# Properties predicted by machine learning (not simulated directly)

When Ba₃NiO₅ (I4/mcm, #140) is calculated with ML-PBEsol+U (remark: without LO-TO splitting), the maximum zone-center phonon frequency (no LO-TO splitting) is 664 cm^-1.
When C₂₁H₁₄O₂S (P2₁, #4) is calculated with ML-r2SCAN+U (remark: without LO-TO splitting), the maximum zone-center phonon frequency (no LO-TO splitting) is 3104 cm^-1.